Machine-learning estimates, not calculations

Calculations on Ho$_2$O$_2$Se(0001) grown on RbHoSe$_2$(0001) with ML-predicted r2SCAN+rVV10 yield an interfacial work of separation of 0.18 J/m^2.
With ML-predicted r2SCAN+rVV10, we obtain for TaB$_2$(10$\bar{1}$2) grown on AlF$_3$(01$\bar{1}$2) (remark: this method failed a lab check: work of separation) an interfacial work of separation of 0.68 J/m^2.